Surrogate-model predictions

ML-estimated HSE06 run on GeO2 (P3121), interstitial C diffusion, α-quartz, charge -2 finished: long-range migration barrier = 2.01 eV
ML-predicted r2SCAN run on SiC, Hf interstitial with charge +2, 4H finished: migration barrier = 2.28 eV
ML-predicted HSE06 run on SnO (P4/nmm), S migration by the vacancy mechanism, tetragonal, on O's site, paired with a vacancy of O, charge 0 finished: kinetic barrier to long-range diffusion = 2.09 eV
estimated HSE06 run on ZnSe (F-43m), diffusing Mo interstitials in the +3 charge state, zinc-blende finished: kinetic barrier to long-range diffusion = 1.46 eV
estimated HSE06 run on ZrO2 (P21/c), Al migration by the interstitial mechanism, monoclinic, charge -1 finished: kinetic barrier to long-range diffusion = 2.07 eV
surrogate r2SCAN run on Al2O3, diffusing C interstitials carrying total charge 0, θ-phase finished: energy barrier for diffusion (excluding formation) = 1.36 eV
ML-predicted r2SCAN run on ZnS (F-43m), vacancy-assisted La on Zn sites (with V_Zn) [-1], zinc-blende finished: migration barrier = 1.8 eV
surrogate r2SCAN run on zinc-blende GaAs, I_As + V_As complex in the -1 charge state finished: diffusion barrier = 3.14 eV
ML-predicted r2SCAN run on ZnO, vacancy-mediated La_Zn (V_Zn partner) with charge -1, wurtzite finished: long-range migration barrier = 1.66 eV
estimated r2SCAN run on BeO (P63mc), +3 state of Cl substituting O and migrating via a O vacancy, wurtzite finished: energy barrier for diffusion (excluding formation) = 2.62 eV
ML-predicted r2SCAN run on La2O3 (P-3m1), vacancy-mediated chlorine diffusion, hexagonal, on O's site, paired with a vacancy of O, charge +1 finished: migration barrier = 2.62 eV
surrogate r2SCAN run on BN, 0 state of Pd in interstitial configuration, zinc-blende finished: hopping barrier for long-range diffusion = 1.24 eV
ML-predicted HSE06 run on GaN (P63mc), vacancy-assisted Lu on Ga sites (with V_Ga) in the -3 charge state, wurtzite finished: migration barrier = 2.48 eV
ML-r2SCAN run on CaF2 (Fm-3m), diffusing Re interstitials, q = +2, fluorite-type finished: kinetic barrier to long-range diffusion = 2.39 eV
ML-HSE06 run on CdTe, -1 state of Cd-site Sc with an adjacent Cd vacancy, zinc-blende finished: migration barrier = 1.21 eV
ML-HSE06 run on β-Si3N4, interstitial Cr in the 0 charge state finished: diffusion barrier = 0.43 eV
ML-r2SCAN run on Sc2O3, W(i)^0, bixbyite finished: activation energy for migration = 2.12 eV
surrogate HSE06 run on LaAlO3 (R-3c), Sb migration by the interstitial mechanism, rhombohedral, charge +5 finished: kinetic barrier to long-range diffusion = 2.8 eV
estimated r2SCAN run on TaC (Fm-3m), Nb_C–V_C pair, rock-salt finished: migration barrier = 4.58 eV
ML-estimated DFT (r2SCAN) run on metallic rhodium (Rh), vacancy-mediated vanadium diffusion on the rhodium sublattice finished: migration barrier = 1.69 eV
ML-predicted r2SCAN run on ZrSiO4, N_O + V_O complex [+3], zircon-type finished: migration barrier = 2.1 eV
ML-estimated HSE06 run on BAs (F-43m), H migration by the interstitial mechanism, zinc-blende, charge +1 finished: migration barrier = 0.61 eV
ML-predicted r2SCAN run on TiC (Fm-3m), Sn_Ti + V_Ti complex, rock-salt finished: long-range migration barrier = 5.31 eV
ML-estimated r2SCAN run on AlN (P63mc), Mo_Al + V_Al complex with charge 0, wurtzite finished: activation energy for migration = 3.01 eV
ML-predicted HSE06 run on zinc-blende InP, Cr_int in the 0 charge state finished: long-range migration barrier = 0.79 eV
ML-estimated r2SCAN run on β-Ga2O3, Lu interstitial with charge +3 finished: migration enthalpy = 1.29 eV
ML-estimated r2SCAN run on Ta (Im-3m), oxygen hopping via vacancies, bcc, on Ta's site, paired with a vacancy of Ta finished: kinetic barrier to long-range diffusion = 0.96 eV
ML-estimated r2SCAN run on TiO2, interstitial H atoms with charge -1, anatase finished: long-range migration barrier = 0.67 eV
ML-estimated r2SCAN run on MgO (Fm-3m), migration of interstitial Co, rock-salt, charge +3 finished: kinetic barrier to long-range diffusion = 0.93 eV
ML-HSE06 run on Si (Fd-3m), Ag migration by the interstitial mechanism, diamond-cubic, charge 0 finished: hopping barrier for long-range diffusion = 0.4 eV
surrogate r2SCAN run on SiGe, +1 state of mobile interstitial S, ordered zinc-blende finished: diffusion barrier = 1.4 eV
surrogate r2SCAN run on HfSiO4 (I41/amd), As_int in the 0 charge state, zircon-type finished: migration barrier = 0.59 eV